Rough figures, taken from calculations and perturbed at random

Formula; Symmetry; System; Theory; Remark; Result
monoclinic HfO2; -; Mg_Hf-Ti_Hf pair; approximate HSE06; -; binding energy of the neutral pair 0.38 eV
Ga2O3; C2/m; migration of interstitial Ag, β-phase, charge +1; approximate r2SCAN; -; migration barrier (along [0 1 0]) 0.11 eV
zinc-blende GaAs; F-43m; Se_As substitution next to a missing arsenic atom; approximate HSE06; "the host may rearrange around Se_As–v_As(0); Se_As–v_As can rearrange into a lower defect; v_As can rearrange into a lower defect"; charge-conserving binding energy for Se_As(+1) + v_As(-1) → Se_As–v_As(0) 0.39 eV
wurtzite GaN; P63mc; C_N-Mn_Ga complex; approximate HSE06; -; binding energy for all-neutral constituents 1.55 eV